Output of a DFT surrogate for possibly hypothetical materials.

Calculations on RbK₂LaCl₆ (R3, no. 146) with ML-r2SCAN shifted to the HSE06 gap + SOC yield a refractive index along the c axis at 589 nm of 1.56.